Approximate values from a learned model for known or invented materials (not calculations).

| formula | method | remark | result |
|---|---|---|---|
| Mg(0001)/La$_2$O$_3$(0001) | ML-r2SCAN+rVV10 with HSE06 band edges | - | Schottky barrier to the conduction band 1.24 eV |
| a-Ge$_{0.28}$Sb$_{0.06}$Te$_{0.66}$ | ML-r2SCAN+D3 | a learned potential made the glass | formation energy E$_f$ 0.05 eV per atom |